Wherever a method is named below, the value is a machine-learned estimate of what it would give, not a calculation or measurement. Some random noise has been added.

If ML-predicted HSE06 is used for a defect pair in ZrSiO4 (I41/amd) with a single Ca atom replacing Si next to a single Ti atom replacing Zr, the resulting pair dissociation energy (energy needed to split the neutral pair into isolated neutral defects) is 1.01 eV.
The predicted relaxed work of separation (cost per unit area of detaching the film, with the impurity on the more favourable face) for CuAu(101) deposited over 0.42 ML of O on rock salt-type TaN(110) (remark: this method has passed no lab check, and failed one on pairs that react), using ML-predicted r2SCAN+rVV10, is about 0.7 J/m2.
For reference, the ML-predicted r2SCAN impurity-modified work of separation for an interface holding 4.9 atoms of O per square nanometre between Pt(111) and α-cristobalite-type SiO2(101) (remark: not checked against measurements) is 0.07 J/m2.
Result for a single Re atom replacing Si directly beside Ta substituting for Si in SiGe, ordered as zinc blende (the real alloy is random), ML-predicted HSE06 level, pair binding strength (energy by which the neutral pair lies below its separate neutral constituents): about 1.47 eV.
Q: What is the ML-predicted r2SCAN segregation energy per atom (most stable interface position minus a position inside the semiconductor) for the LaCu2/Si(001) heterointerface hosting Nb at an interstitial site (remark: an idealized interface)? A: about -2.6 eV.
The segregation energy per atom (most stable interface position minus a position inside the semiconductor) that ML-predicted r2SCAN assigns to substitutional As on the Si site at the interface of Si(001) with an overlayer of PdGa5 (relaxed from COD 1522867) (remark: an idealized interface) is -0.8 eV.
The ML-predicted HSE06 prediction for the pair binding energy of a defect pair in Ge (Fd-3m) with O occupying one Ge site next to a single Pd interstitial (remark: all defects neutral) is 1.67 eV.
In this work, the neutral-state binding energy for substitutional Cl on the As site directly beside H occupying one As site in AlAs at the ML-predicted HSE06 level is 2.09 eV.
If you need the neutral-pair binding energy for one H atom in an interstitial position paired with Na at a site normally held by Be at nearest-neighbour distance in BeO (P63mc), ML-predicted HSE06 gives about 6.35 eV.
The ML-predicted r2SCAN value of the work of separation (relaxed separated slabs minus the joined interface, per unit area, with the impurity on its preferred side) for Pd(001) on Sr-ended SrHfO3(101) (orthorhombic perovskite structure) with 0.78 ML of C between them (remark: not checked against measurements) is 1.35 J/m².
The relaxed adhesion energy (work per area to split the interface, minimized over which surface keeps the impurity) obtained with ML-predicted r2SCAN+rVV10 for sinoite-type Si2N2O(010) covered first with C at a coverage of 1/3 ML and then with In(101) (remark: this method failed its lab check) is about 1.51 J/m².
Using ML-predicted HSE06, we find that the interstitial trapping energy for interstitial Mn attached to a single Te3V defect in Si (remark: all defects neutral) is 0.63 eV.
For a system consisting of an interface between NbO (relaxed from COD 1010410) and Si(111) containing the C-on-Si substitution (remark: an idealized interface), the ML-predicted r2SCAN interfacial segregation energy (energy at the preferred interface site, taking the semiconductor interior as zero) is about -0.6 eV.
